# A fitted model's guesses

crystal  symmetry  case  functional  remark  result
SrCeN$_2$  No. 2  -  ML-r2SCAN shifted to the HSE06 gap  -  long-wavelength refractive index 2.76
V$_4$SnSe$_8$  No. 216  -  ML-r2SCAN  -  spin polarization of the current -21 %
ZnAlAsS  No. 160  fluorine replacing sulfur, at the defect's most favorable μ limit  ML-r2SCAN with HSE06 band edges  further charges may be stable  ΔE$_f$(q = 0) with the Fermi energy at the VBM 2.48 eV
Ti2PbC  P63/mmc  -  ML-r2SCAN  -  largest gap in the vibrational density of states (VDOS) 198 cm⁻¹